Rough figures, taken from calculations and perturbed at random.

System: the C(O)–V(O) center in monoclinic zirconia (remark: C_O–v_O(+8) is lower with its parts further apart; the host may rearrange around C_O–v_O(+8); C_O–v_O(+8) may not be converged; C_O–v_O(+6) may not be converged); functional: approximate hybrid DFT (HSE06); (+8/+6) charge transition level above the VBM: 1.48 eV.
Here the (+1/0) charge transition level above the VBM for Al on Ge's site next to F on O's site in alpha-quartz GeO2 (P3121) is given by approximate DFT (r2SCAN) as about 0.43 eV.
As for the V(Be)–V(O) center in bromellite (beryllium oxide) (remark: v_Be–v_O(-4) is lower with its parts further apart; v_Be–v_O(-4) may not be converged), the (−2/−4) charge transition level above the VBM with approximate hybrid DFT (HSE06) comes out at 9.32 eV.
For the N(P)–V(P) center in zinc-blende indium phosphide (F-43m, no. 216), the (+1/−1) charge transition level above the VBM expected from approximate DFT (r2SCAN) is about 1.1 eV.
For reference, the approximate DFT (r2SCAN) (−1/−2) charge transition level above the VBM for the Cu(Zn)–V(Zn) center in wurtzite zinc oxide is about 1.18 eV.
In the case of B on C's site next to Ge on C's site in C (Fd-3m), the (+1/0) charge transition level above the VBM from approximate DFT (r2SCAN) is 0.11 eV.
The value we adopt for the approximate PBE0 (−1/−2) charge transition level above the VBM of W on Hf's site next to interstitial O in HfZrO4 (Pc, an ordered alloy) is 4.10 eV.
Note that the approximate hybrid DFT (HSE06) (+4/+1) charge transition level above the VBM for the Ga(Zn)–N(O) center in IGZO (InGaZnO4) (P2/m, no. 10, an ordered alloy) (remark: Ga_Zn–N_O(+4) may not be converged) is 0.3 eV.
With exchange and correlation described by approximate DFT (r2SCAN), the (−1/−2) charge transition level above the VBM for the N(O)–Zn(In) center in bixbyite indium oxide (Ia-3, no. 206) (remark: at or just beyond a band edge in HSE06) is 2.2 eV.
With exchange and correlation described by approximate DFT (r2SCAN), the (+6/+4) charge transition level above the VBM for the C(O)–Ti(Hf) center in baddeleyite-type hafnium oxide (remark: C_O–Ti_Hf(+6) may not be converged) is about 1.70 eV.
For the acceptor ionization energy (0/−1) of the Fe(Ga)–S(O) center in monoclinic gallium oxide, approximate hybrid DFT (HSE06) yields about 3.69 eV.
The predicted (−1/−2) charge transition level above the VBM for the C(S)–N(S) center in 2H-tungsten disulfide (P6_3/mmc, no. 194) (remark: C_S–N_S(-2) has its parts in two layers), using approximate hybrid DFT (HSE06), is 1.58 eV.
For the Ga(Ge)–Si(Ge) center in tetragonal germanium dioxide, the approximate PBE0 (+1/0) charge transition level above the VBM is 0.51 eV.
Checked the approximate DFT (r2SCAN) (+3/+1) charge transition level above the VBM for the S(O)–Y(Hf) center in m-hafnium oxide (remark: a level of S_O–Y_Hf may be missing) and got about 1.2 eV.
